Estimates for ideal, clean interfaces

When hexagonal LaSeF (0001) on cubic GaSb (111)A is calculated with ML-r2SCAN+rVV10, the work of separation is 0.85 J m-2.
We ran ML-r2SCAN+rVV10 on cubic V3Sb (110) on CsCl-type PrHg (110) and found that its work of separation is 2.91 J m-2.
We ran ML-r2SCAN+rVV10 on hcp Os (0001) on cubic GaAs (111)A (remark: this method failed a lab check: work of separation) and found that its work of separation is 2.11 J m-2.
When I4/m Hf5Te4(100) on Fm-3m HgPo(110) is calculated with ML-r2SCAN+rVV10, the work of separation is 1.16 J m-2.
We ran ML-r2SCAN+rVV10 on rhombohedral RbHoO2 (10-14) on orthorhombic AlTaO4 (010) and found that its work of separation is 1.18 J m-2.
When Cmcm ZrSi2(021) on Im-3m V(111) is calculated with ML-r2SCAN+rVV10, the work of separation is 4.5 J m-2.
When fcc Au (111) on kagome CoSn (10-10) is calculated with ML-r2SCAN+rVV10, the work of separation is 2.62 J m-2.
We ran ML-r2SCAN+rVV10 on Fm-3m Al(100) on Immm Na2PtO2(011) (remark: this method failed a lab check: work of separation) and found that its work of separation is 0.61 J m-2.
We ran ML-r2SCAN+rVV10 on AuCu3-type TmIn3 (110) on perovskite GdScO3 (100) (remark: this method failed a lab check: work of separation) and found that its work of separation is 1.48 J m-2.
We ran ML-r2SCAN+rVV10 on hexagonal NbSe2 (0001) on β-Lu2Si2O7 (110) (remark: this method failed a lab check: work of separation) and found that its work of separation is 0.35 J m-2.
When I-4 Zr3Te(101) on P4/mmm MnPd(110) is calculated with ML-r2SCAN+rVV10, the work of separation is 2.85 J m-2.
When a Cu (111) coating on LaOCl (001) (matlockite type) is calculated with ML-r2SCAN+rVV10 (remark: this method failed a lab check: a work of adhesion's change between two substrates), the work of separation is 0.5 J m-2.
When Pm-3m YAg(110) on Pm-3m HfRu(110) is calculated with ML-r2SCAN+rVV10, the work of separation is 3.01 J m-2.
We ran ML-r2SCAN+rVV10 on R-3 Pd20Te7(11-20) on P-3m1 NiTe2(0001) and found that its work of separation is 1.34 J m-2.
We ran ML-r2SCAN+rVV10 on P-3m1 TiTe2(0001) on P3121 GeO2(10-10) (remark: this method failed a lab check: work of separation) and found that its work of separation is 0.36 J m-2.
We ran ML-r2SCAN+rVV10 on bcc W (111) on hexagonal NbN (10-11) and found that its work of separation is 5.1 J m-2.